Machine-learning estimates, not calculations

ML-predicted HSE06 gives the Li-on-Be substitution directly beside substitutional O on the Be site in wurtzite BeO (remark: shallow levels aren't counted) a ε(-3/-5) − E_V of 8.65 eV. ML-predicted HSE06 gives the Y_Si substitutional defect in the first coordination shell of the N vacancy in beta-Si3N4 (remark: shallow levels aren't counted) a +2/0 ionization level above the VBM of 1.26 eV. ML-predicted HSE06 gives interstitial H paired with an extra, interstitial Ni atom in silicon (remark: shallow levels aren't counted) a transition level above valence band (+1/-1) of 0.63 eV. estimated HSE06 predicts that B on Hf's site next to interstitial O in monoclinic HfO2 (P21/c) (remark: shallow levels aren't counted) has a transition level above valence band (+1/0) of 1.32 eV. surrogate HSE06 gives As on O's site next to Sc on Mg's site in rock-salt MgO (remark: shallow levels aren't counted) an energy of the +4/+3 transition above the valence band top of 0.5 eV. ML-HSE06 predicts that In occupying one Ga site paired with the C_i defect at nearest-neighbour distance in β-Ga2O3 (remark: shallow levels aren't counted) has a location of ε(+2/+1) above the valence band edge of 2.34 eV. estimated HSE06 predicts that the Fe-on-Si substitution next to the Au_Ge substitutional defect in zinc-blende SiGe (F-43m) (an ordered alloy) (remark: shallow levels aren't counted) has a (+1/0) level measured from the valence band maximum of 0.06 eV. ML-predicted HSE06 gives the Ca_Al-Ni_i pair in wurtzite AlN (remark: shallow levels aren't counted) a location of ε(+2/+1) above the valence band edge of 0.15 eV. ML-predicted HSE06 gives Mn occupying one Sc site immediately neighbouring an extra F atom between lattice sites in bixbyite Sc2O3 (remark: shallow levels aren't counted) a +2/+1 thermodynamic level (from VBM) of 0.35 eV. surrogate HSE06 predicts that boron on the gallium site beside an Al_Ga substitution in crystalline InGaZnO4, with Ga and Zn ordered in rows (remark: shallow levels aren't counted) has a (+1/0) level measured from the valence band maximum of 0.3 eV. ML-predicted HSE06 predicts that the Ge_Zr-O_Zr complex in monoclinic ZrO2 (remark: shallow levels aren't counted) has a transition level above valence band (-2/-4) of 3.87 eV. ML-estimated HSE06 gives Te at a Ge site next to a Ge vacancy in diamond-cubic Ge (remark: shallow levels aren't counted) a +1/0 thermodynamic level (from VBM) of 0.02 eV. ML-estimated HSE06 gives Re substituting for In next to a Si atom occupying an In site in bixbyite In2O3 (Ia-3) (remark: shallow levels aren't counted) a +4/+3 charge-state transition energy above the VBM of 1.76 eV. ML-predicted HSE06 predicts that B substituting for Si paired with Re on the Si site in alpha-quartz SiO2 (P3221) (remark: shallow levels aren't counted) has a E(+1/0) − E_VBM of 2.42 eV. ML-predicted HSE06 predicts that the Mg_La-C_i complex in hexagonal La2O3 (P-3m1) (remark: shallow levels aren't counted) has a +1/-1 thermodynamic level (from VBM) of 3.33 eV. estimated HSE06 gives N substituting for C next to one Zn atom in place of a host Si atom in 4H-SiC (P63mc) (remark: shallow levels aren't counted) an energy of the 0/-1 transition above the valence band top of 0.53 eV. surrogate HSE06 predicts that Zr on the Hf site beside a Zn atom occupying a Hf site in Hf0.5Zr0.5O2 in hafnia's polar orthorhombic form, with Hf and Zr in alternate (001) planes (remark: shallow levels aren't counted) has a 0/-1 level, VBM-referenced of 1.08 eV. estimated HSE06 predicts that the first-neighbour pair formed by Cl occupying one As site and one In atom in place of a host B atom in cubic BAs (F-43m) (remark: shallow levels aren't counted) has a +1/0 ionization level above the VBM of 1.05 eV. estimated HSE06 predicts that In occupying one Y site immediately neighbouring Te on the O sublattice in bixbyite Y2O3 (remark: shallow levels aren't counted) has a +2/0 ionization level above the VBM of 1.67 eV. surrogate HSE06 gives a nearest-neighbor pair of an extra, interstitial potassium atom and oxygen in place of one carbon atom in diamond (C) (remark: shallow levels aren't counted) a location of ε(+2/+1) above the valence band edge of 0.56 eV. estimated HSE06 predicts that Y on Ga's site next to interstitial C in wurtzite GaN (P63mc) (remark: shallow levels aren't counted) has a transition level above valence band (0/-1) of 2.82 eV. ML-predicted HSE06 predicts that a nearest-neighbor pair of Ti replacing a Hf atom and Lu in place of one Hf atom in hafnon, HfSiO4 (remark: shallow levels aren't counted) has a ε(-1/-2) − E_V of 4.16 eV. ML-HSE06 predicts that a single Sn atom replacing Ga paired with one Cr atom in an interstitial position at nearest-neighbour distance in zinc-blende GaSb (F-43m) (remark: shallow levels aren't counted) has a (+2/+1) level measured from the valence band maximum of 0.18 eV. surrogate HSE06 predicts that a complex of Br substituting for As and substitutional C on the Ga site at nearest-neighbour separation in zinc-blende GaAs (remark: shallow levels aren't counted) has a ε(+3/+1) above the valence band maximum of 0.3 eV.